# Learned estimates of DFT results for known or invented materials (not simulated directly)

| Formula | Theory | Interface energy per unit area [J m⁻²] |
|---|---|---|
| SiGe (110) contacted by TaCr2 | ML-r2SCAN | 0.87 |
| AlAs (110) contacted by VCoSi | ML-r2SCAN | 1.93 |
| InAs (001) contacted by Ca2In | ML-r2SCAN | -1.26 |
| diamond (110) contacted by Co2Si | ML-r2SCAN | 4.17 |
| AlP (110) contacted by Ta | ML-r2SCAN | 0.50 |
| CuGa2 on GaN(000-1) | ML-r2SCAN | 1.00 |
| CdSe (0001) contacted by CuAl2 | ML-r2SCAN | 0.37 |
| Lu3Si5 on In2AsP(001) | ML-r2SCAN | 0.09 |
| AlGaAs2 (110) contacted by TaPd2 | ML-r2SCAN | 0.68 |
| TiOs on ZnO(10-10) | ML-r2SCAN | -0.14 |
| Ge (001) contacted by WRh3 | ML-r2SCAN | 0.30 |
| GaN (0001) contacted by Re | ML-r2SCAN | 2.25 |
| O-terminated diamond (001) contacted by PtSn2 | ML-r2SCAN | -1.40 |
| PtGa2 on InP(110) | ML-r2SCAN | 0.74 |
| ZnO (000-1) contacted by Ti2Cu3 | ML-r2SCAN | -2.85 |
| RhIn on O-terminated diamond(001) | ML-r2SCAN | -1.62 |
| AlN (0001) contacted by HfSi | ML-r2SCAN | 2.26 |
| Ga2AsP (110) contacted by AuCu | ML-r2SCAN | 0.82 |
| SiGe (110) contacted by HfC | ML-r2SCAN | 1.06 |
| InGaAs2 (001) contacted by Zn | ML-r2SCAN | 0.53 |
| GaN (10-10) contacted by TiCr2 | ML-r2SCAN | 0.68 |
| ZrPd3 on GaN(0001) | ML-r2SCAN | 1.54 |
| SiGe (110) contacted by Rh | ML-r2SCAN | -3.31 |
| AlGaN2 (0001) contacted by Zr2Ag | ML-r2SCAN | -0.43 |